This document contains no calculations or measurements, only machine-learned estimates of what each named method would give. Some random noise has been added.

Going by ML-r2SCAN, the best-site segregation energy for the Cu_i defect at the interface between VGe2 and Si(001) (remark: an idealized interface) should be about -1.45 eV.
The ML-r2SCAN value of the segregation energy (energy change on moving the dopant from inside the semiconductor to its most stable interface site) for substitutional Sb on the Si site at the interface of Si(001) with an overlayer of NbC (remark: an idealized interface) is -0.4 eV.
The ML-r2SCAN+rVV10 data give the work of separation (relaxed separated slabs minus the joined interface, per unit area, with the impurity on its preferred side) for Al(001) on TiSi2(001) (C49 structure) with 0.42 ML of C trapped beneath the film (remark: this method has passed no lab check, and failed one on pairs that react) as 2.1 J/m².
We consider Ag(111) deposited over 9.5e14 atoms/cm² of Ti on α-cristobalite-type SiO2(111) (remark: not checked against measurements), for which the ML-r2SCAN work of separation (relaxed separated slabs minus the joined interface, per unit area, with the impurity on its preferred side) is about 1.48 J/m².
Question: For the nearest-neighbour configuration of Nb at a site normally held by Ge and substitutional Mg on the Ge site in Ge (Fd-3m), what is the neutral-pair binding energy in ML-HSE06? Answer: 2.27 eV.
For an extra vanadium atom between lattice sites and Be substituting for Si side by side in SiGe, ordered as zinc blende (the real alloy is random) (remark: all defects neutral), the pairwise binding energy expected from ML-HSE06 is about 1.99 eV.
Note on the 1NN complex of Zr occupying one Si site with an interstitial Cr atom in silicon: neutral-pair binding energy with ML-HSE06 is 1.63 eV.
For an extra vanadium atom between lattice sites paired with a single Re atom replacing Ga at nearest-neighbour distance in zinc-blende GaAs, ML-HSE06 gives the neutral binding energy (referenced to the two isolated neutral defects, positive if pairing is favoured) as 1.7 eV.
According to ML-HSE06, the neutral-pair binding energy for the first-neighbour pair formed by the Br-on-As substitution and Au substituting for Ga in In0.5Ga0.5As, with In and Ga in alternate (001) planes (the real alloy is mostly random) equals 1.94 eV.
In this work, the binding energy (energy released when two neutral defects form a neutral pair) for a defect pair in zinc-blende ZnTe with vanadium occupying one Zn site next to Ta occupying one Zn site at the ML-HSE06 level is about 1.9 eV.
We consider a single C interstitial and the Mn_i defect on neighbouring sites in germanium, for which the ML-HSE06 defect-pair binding energy (all species neutral, positive for attraction) is about 2.5 eV.
For a system consisting of the Na(110)-on-baddeleyite-type ZrO2(111) interface carrying F at an areal density of 13.2 nm^-2 (remark: not checked against measurements), the ML-r2SCAN interfacial work of separation (both surfaces relaxed, impurity retained by the one that binds it more strongly) is 0.9 J/m².
Next is an interface between Yb3Ge5 (AlB2 type with ordered vacancies) and Si(111) containing interstitial Cr (remark: an idealized interface), where ML-r2SCAN puts the segregation energy (negative when the best interface site is more stable than a site inside the semiconductor) at -1.0 eV.
[ML-r2SCAN+rVV10] The impurity-modified work of separation for the Co(0001)-on-ZrO2(101) (tetragonal zirconia structure) interface carrying S at a dose of 1.3e15 cm^-2 (remark: this method failed a lab check: a work of adhesion's change between two substrates) is 0.4 J/m2.
The impurity-modified work of separation obtained with ML-r2SCAN for TiSi-ended Ti5Si3(10-11) (Mn5Si3 structure) covered first with Mg at 8.2 atoms per nm² and then with In(101) (remark: not checked against measurements) is 1.48 J/m2.
[ML-HSE06] The pairing energy (isolated neutral defects minus neutral pair, positive if bound) for substitutional Zr on the Si site directly beside substitutional Mn on the Si site in silicon is about 2.1 eV.
